Estimated by a model fitted to DFT

At the ML-r2SCAN level, Si_Ga + V_Ga complex with charge -2 in GaP (F-43m) (zinc-blende) shows a migration energy of 2.56 eV.
According to surrogate HSE06, the +4 state of Ga-site Hf with an adjacent Ga vacancy in GaSb (F-43m) (zinc-blende) has a hopping barrier for long-range diffusion of 1.97 eV.
At the ML-r2SCAN level, W in interstitial configuration [+3] in In2O3 (Ia-3) (bixbyite) shows a rate-limiting migration barrier of 1.77 eV.
At the ML-estimated HSE06 level, the +2 state of the Ta interstitial in LaAlO3 (R-3c) (rhombohedral) shows a long-range migration barrier of 1.87 eV.
According to ML-estimated r2SCAN, the 0 state of mobile interstitial C in α-Al2O3 has a migration barrier of 2.67 eV.
At the surrogate HSE06 level, the +3 state of interstitial Ru atoms in zinc-blende ZnTe shows a migration enthalpy of 1.35 eV.
According to ML-HSE06, vacancy-mediated Ga_O (V_O partner) in charge state +1 in ZrO2 (P42/nmc) (tetragonal) has a kinetic barrier to long-range diffusion of 2.49 eV.
At the estimated r2SCAN level, cobalt migration by the interstitial mechanism in SiC (P63mc) (4H, charge 0) shows a rate-limiting migration barrier of 1.22 eV.
At the estimated HSE06 level, N_int(-3) in fluorite CaF2 shows a migration barrier of 1.52 eV.
At the ML-estimated HSE06 level, the +1 state of Au in interstitial configuration in zinc-blende CdTe shows a migration barrier of 0.54 eV.
At the ML-predicted HSE06 level, silicon migration by the interstitial mechanism in LiTaO3 (R3c) (rhombohedral, charge 0) shows an energy barrier for diffusion (excluding formation) of 0.98 eV.
At the ML-estimated r2SCAN level, Ni migration by the interstitial mechanism in TiO2 (I41/amd) (anatase, charge 0) shows a migration barrier of 0.6 eV.